# Learned estimates of DFT results for known or invented materials (not first-principles results)

half-Heusler PtSbTb, tin substitutional on antimony by ML-hybrid DFT (HSE06) (remark: further charges may be stable; 4f levels left out) → acceptor level (0/-1) below E_c 0.8 eV
tetragonal HgNa2O2 (#139), nitrogen substitutional on oxygen by ML-hybrid DFT (HSE06) (remark: further charges may be stable) → acceptor level (0/-1) below E_c 0.4 eV
tetragonal MgP2Th (#122), antisite phosphorus on the thorium sublattice by ML-r²SCAN with HSE06 band edges (remark: further charges may be stable) → acceptor level (0/-1) below E_c 0.5 eV
MgZn2N2 (P-3m1), Li on Zn's site by ML-hybrid DFT (HSE06) (remark: further charges may be stable) → acceptor level (0/-1) below E_c 1.4 eV
orthorhombic Sc2Se3 (#70), nickel substitutional on scandium by ML-hybrid DFT (HSE06) (remark: further charges may be stable) → acceptor level (0/-1) below E_c 1.2 eV
tetragonal PbS3 (#113), interstitial hydrogen by ML-r²SCAN with HSE06 band edges (remark: further charges may be stable) → acceptor level (0/-1) below E_c 0.7 eV
MoO3 (Ama2), Mo vacancy by ML-r²SCAN+rVV10 with HSE06 band edges (remark: further charges may be stable) → acceptor level (0/-1) below E_c 1.4 eV
wurtzite-derived N2TiZn, antisite nitrogen on the zinc sublattice by ML-r²SCAN with HSE06 band edges (remark: further charges may be stable) → acceptor level (0/-1) below E_c 2.0 eV
AgNi2N4F5 (I4/mmm), F vacancy by ML-hybrid DFT (HSE06) (remark: further charges may be stable) → acceptor level (0/-1) below E_c 0.7 eV
rhombohedral Au4P14Rh3Sn3Tb3 (#146), tin-site vacancy by ML-hybrid DFT (HSE06) (remark: further charges may be stable; 4f levels left out) → acceptor level (0/-1) below E_c 0.5 eV
Cs2Te3 (Cmc21), Sb on Te's site by ML-r²SCAN+rVV10 with HSE06 band edges (remark: further charges may be stable) → acceptor level (0/-1) below E_c 0.1 eV
monoclinic B22P4S3 (#12), chlorine substitutional on sulfur by ML-hybrid DFT (HSE06) (remark: further charges may be stable) → acceptor level (0/-1) below E_c 0.2 eV
AuCl (I41/amd), S on Cl's site by ML-r²SCAN+rVV10 with HSE06 band edges (remark: further charges may be stable) → acceptor level (0/-1) below E_c 1.1 eV
trigonal BaCu2S4Sn (#152), titanium substitutional on sulfur by ML-hybrid DFT (HSE06) (remark: further charges may be stable) → acceptor level (0/-1) below E_c 0.3 eV
monoclinic Al6BiH3N8 (#8), cobalt substitutional on nitrogen by ML-r²SCAN with HSE06 band edges (remark: further charges may be stable) → acceptor level (0/-1) below E_c 1.1 eV
orthorhombic Cu2GeS4Zn (#31), nickel substitutional on zinc by ML-DD-RSH-CAM (remark: further charges may be stable) → acceptor level (0/-1) below E_c 0.7 eV
rhombohedral Be3Hg11S2Te12 (#146), lutetium substitutional on mercury by ML-hybrid DFT (HSE06) (remark: further charges may be stable) → acceptor level (0/-1) below E_c 0.0 eV
orthorhombic Cl3Li6N (#73), chlorine interstitial by ML-DD-RSH-CAM (remark: further charges may be stable) → acceptor level (0/-1) below E_c 2.6 eV
orthorhombic Ag2GeOTe2 (#36), silver-site vacancy by ML-DD-RSH-CAM (remark: further charges may be stable) → acceptor level (0/-1) below E_c 0.7 eV
cubic ordered Ge0.5Si0.5 (#216), indium substitutional on silicon by ML-r²SCAN with HSE06 band edges (remark: further charges may be stable) → acceptor level (0/-1) below E_c 1.0 eV
triclinic F2O3Te2 (#2), carbon substitutional on fluorine by ML-DD-RSH-CAM (remark: further charges may be stable) → acceptor level (0/-1) below E_c 3.2 eV
cubic O4Rh2Zn (#227), vanadium substitutional on rhodium by ML-r²SCAN with HSE06 band edges (remark: further charges may be stable) → acceptor level (0/-1) below E_c 0.4 eV
orthorhombic ordered Sn0.875Ge0.125O2 (#71), tin-site vacancy by ML-hybrid DFT (HSE06) (remark: further charges may be stable) → acceptor level (0/-1) below E_c 1.0 eV
hexagonal GaInO3 (#194), nitrogen substitutional on oxygen by ML-r²SCAN with HSE06 band edges (remark: further charges may be stable) → acceptor level (0/-1) below E_c 0.9 eV
orthorhombic Se3Y2 (#70), manganese substitutional on yttrium by ML-hybrid DFT (HSE06) (remark: further charges may be stable) → acceptor level (0/-1) below E_c 1.3 eV
rhombohedral OPYZn (#166), aluminum substitutional on zinc by ML-hybrid DFT (HSE06) (remark: further charges may be stable) → acceptor level (0/-1) below E_c 0.2 eV
tetragonal Cu2GeTe4Zn (#121), antisite germanium on the zinc sublattice by ML-hybrid DFT (HSE06) (remark: further charges may be stable) → acceptor level (0/-1) below E_c 0.0 eV
orthorhombic O7Si2SrZn2 (#63), carbon substitutional on oxygen by ML-r²SCAN with HSE06 band edges (remark: further charges may be stable) → acceptor level (0/-1) below E_c 2.1 eV
orthorhombic F9GaSr3 (#62), fluorine-site vacancy by ML-hybrid DFT (HSE06) (remark: further charges may be stable) → acceptor level (0/-1) below E_c 1.7 eV
hexagonal ordered W0.25Mo0.75Se2 (#187), scandium substitutional on tungsten by ML-hybrid DFT (HSE06) (remark: further charges may be stable) → acceptor level (0/-1) below E_c 1.1 eV
orthorhombic ordered Hg0.25Zn0.75Te (#31), bismuth substitutional on mercury by ML-r²SCAN+rVV10 with HSE06 band edges (remark: further charges may be stable) → acceptor level (0/-1) below E_c 0.3 eV
Ba2P2TeO9 (P-1), Sb on O's site by ML-hybrid DFT (HSE06) (remark: further charges may be stable) → acceptor level (0/-1) below E_c 2.3 eV